formula & symmetry & method & remark & result \\
\hline
monoclinic BiTc3 & #12 & ML-DFT (PBEsol) & - & estimated energy gap 0.00 eV \\
ScB2/H-terminated diamond(111) Schottky contact & - & ML-r²SCAN with HSE06 band edges & this method failed a lab check & φBn 4.73 eV \\